Compound & Symmetry & Functional & Formation energy [eV per atom] \\
\hline
Mg4As2O9 & P-1 & ML-r2SCAN meta-GGA & -2.31 \\